{"formula": "Ca5 Sn1 Te6", "sg": "C2/m", "xc": "ML-r2SCAN+rVV10", "shear modulus [GPa]": 26.7}
{"formula": "Fe8 Mn4 Zr1", "sg": "I4/mmm", "xc": "ML-DFT (r2SCAN)", "shear modulus [GPa]": 69}
{"formula": "F1 Mn1 Ti3", "sg": "C2/m", "xc": "ML-DFT (r2SCAN)", "shear modulus [GPa]": 63}
{"formula": "V3 W2", "sg": "I4/mmm", "xc": "ML-DFT (r2SCAN)", "shear modulus [GPa]": 51}